Estimated by a model fitted to DFT

| compound | space group | system | method | remark | result |
|---|---|---|---|---|---|
| sinoite (Si2N2O) | - | 1NN complex of a single Y atom replacing Si with a single N vacancy | ML-HSE06 | shallow levels aren't counted | CBM-referenced depth of ε(0/-1) 2.57 eV |
| 3C-SiC | - | B replacing a C atom next to Bi replacing a C atom | surrogate HSE06 | shallow levels aren't counted | CBM-referenced depth of ε(+2/+1) 1.88 eV |
| α-Al2O3 | - | first-neighbour pair formed by the Zn-on-Al substitution and a single Sr atom replacing Al | ML-estimated HSE06 | shallow levels aren't counted | transition level below conduction band (-1/-2) 6.12 eV |
| α-quartz SiO2 | - | Ca on Si's site next to F on O's site | ML-predicted HSE06 | shallow levels aren't counted | +1/0 level below the conduction band minimum 6.4 eV |
| wurtzite AlN | - | Zr at an Al site beside an As_N substitution | estimated HSE06 | shallow levels aren't counted | transition level below conduction band (+3/+2) 5.28 eV |
| Cu2O | Pn-3m | Ca_Cu-Sr_Cu complex | ML-estimated HSE06 | shallow levels aren't counted | transition level below conduction band (+2/0) 0.71 eV |
| hexagonal BN | - | Si_B substitutional defect and F on the N sublattice on neighbouring sites | surrogate HSE06 | shallow levels aren't counted | +1/0 level below the conduction band minimum 1.62 eV |
| polar orthorhombic HfO2 | - | extra Cr atom between lattice sites paired with the H interstitial at nearest-neighbour distance | ML-HSE06 | shallow levels aren't counted | transition level below conduction band (0/-1) 1.96 eV |